Machine-learning estimates, not calculations

We ran surrogate r2SCAN+rVV10 on cubic PdSb₂ (110)/tetragonal SnO₂ (110) (remark: this method failed a lab check: work of separation) and found that its work of separation W_sep is 1.16 J m-2.

When orthorhombic RuSb₂ (010)/hexagonal Al₅C₃N (0001) is calculated with surrogate r2SCAN+rVV10, the work of separation W_sep is 0.72 J m-2.

When trigonal Ta₂C (0001)/cubic TbMg (110) is calculated with surrogate r2SCAN+rVV10, the work of separation W_sep is 2.91 J m-2.

When P6/mmm YSi2(10-11) on P-43m Cu3TaS4(110) is calculated with surrogate r2SCAN+rVV10 (remark: this method failed a lab check: work of separation), the work of separation W_sep is 0.91 J m-2.

When cubic Mo₃Ga (100)/trigonal Ti₆O (10-10) is calculated with surrogate r2SCAN+rVV10, the work of separation W_sep is 4.89 J m-2.

We ran surrogate r2SCAN+rVV10 on Pnma NiSi(001) on Cmcm Hf3AlN(021) and found that its work of separation W_sep is 4.26 J m-2.

When SiO₂ (001) [P4₁2₁2]/rhombohedral Sb₂Te₂Se (0001) is calculated with surrogate r2SCAN+rVV10, the work of separation W_sep is 0.63 J m-2.

We ran surrogate r2SCAN+rVV10 on orthorhombic Sr₂Ge (100)/orthorhombic MgSiN₂ (010) and found that its work of separation W_sep is 1.12 J m-2.

When P42/mnm Ti2N(110) on P-421m AgYTe2(100) is calculated with surrogate r2SCAN+rVV10 (remark: this method failed a lab check: work of separation), the work of separation W_sep is 2.03 J m-2.

We ran surrogate r2SCAN+rVV10 on C2/m Nb6C5(110) on Fm-3m AcH2(111) and found that its work of separation W_sep is 2.23 J m-2.

We ran surrogate r2SCAN+rVV10 on monoclinic TaSe₃ (10-2)/cubic BN (110) (remark: this method failed a lab check: work of separation) and found that its work of separation W_sep is 0.25 J m-2.

We ran surrogate r2SCAN+rVV10 on cubic YB₁₂ (111)/hexagonal Os (0001) and found that its work of separation W_sep is 6.32 J m-2.

When cubic CuI (110)/tetragonal Tb₂O₂Te (103) is calculated with surrogate r2SCAN+rVV10, the work of separation W_sep is 0.56 J m-2.

We ran surrogate r2SCAN+rVV10 on tetragonal CoPt (100)/cubic Ag₂O (110) (remark: this method failed a lab check: work of separation) and found that its work of separation W_sep is 3.23 J m-2.

We ran surrogate r2SCAN+rVV10 on Cmcm CrB(111) on P-3m1 Pr2O3(0001) (remark: this method failed a lab check: work of separation) and found that its work of separation W_sep is 1.65 J m-2.

When P-62m Pd2Si(11-21) on Fd-3m LaPt2(111) is calculated with surrogate r2SCAN+rVV10, the work of separation W_sep is 3.05 J m-2.

When hexagonal GaS (0001)/orthorhombic CaPtO₃ (010) is calculated with surrogate r2SCAN+rVV10, the work of separation W_sep is 0.74 J m-2.

When tetragonal MoO₂ (100)/tetragonal Li₂CN₂ (101) is calculated with surrogate r2SCAN+rVV10 (remark: this method failed a lab check: work of separation), the work of separation W_sep is 0.6 J m-2.

When cubic Rh (110)/cubic Mo (100) is calculated with surrogate r2SCAN+rVV10, the work of separation W_sep is 5.37 J m-2.

When orthorhombic FeAl₆ (100)/tetragonal CrO₂ (100) is calculated with surrogate r2SCAN+rVV10, the work of separation W_sep is 2.45 J m-2.

We ran surrogate r2SCAN+rVV10 on Pm-3m LuPd(111) on Pnma FeB(110) and found that its work of separation W_sep is 3.2 J m-2.

We ran surrogate r2SCAN+rVV10 on tetragonal FePt (001)/hexagonal TaB₂ (10-12) and found that its work of separation W_sep is 4.39 J m-2.

We ran surrogate r2SCAN+rVV10 on cubic CoAl (110)/cubic YPt₃ (110) and found that its work of separation W_sep is 4.7 J m-2.

When cubic Fe (100)/cubic ZrW₂ (110) is calculated with surrogate r2SCAN+rVV10, the work of separation W_sep is 4.65 J m-2.

When cubic PaIr₃ (100)/tetragonal InGaSb₂ (001) [zincblende (100)] is calculated with surrogate r2SCAN+rVV10 (remark: this method failed a lab check: work of separation), the work of separation W_sep is 3.22 J m-2.

We ran surrogate r2SCAN+rVV10 on trigonal Ta₂C (10-10)/cubic PtIn₂ (111) and found that its work of separation W_sep is 2.98 J m-2.

When orthorhombic LaAsTe (001)/rhombohedral SnSb₂Te₄ (0001) is calculated with surrogate r2SCAN+rVV10, the work of separation W_sep is 0.55 J m-2.

We ran surrogate r2SCAN+rVV10 on tetragonal SnO₂ (110)/cubic Ba₂MgWO₆ (110) and found that its work of separation W_sep is 1.04 J m-2.

We ran surrogate r2SCAN+rVV10 on tetragonal CuMnAs (001)/orthorhombic ZrGe (110) and found that its work of separation W_sep is 2.77 J m-2.

When tetragonal CoPt (001)/hexagonal ZnO (0001)B is calculated with surrogate r2SCAN+rVV10 (remark: this method failed a lab check: work of separation), the work of separation W_sep is 2.5 J m-2.

We ran surrogate r2SCAN+rVV10 on cubic NaBr (110)/rhombohedral CuGaO₂ (01-12) and found that its work of separation W_sep is 0.38 J m-2.

When Pm-3m Ba3SnO(111) on Pm-3n Nb3Te(111) is calculated with surrogate r2SCAN+rVV10, the work of separation W_sep is 2.23 J m-2.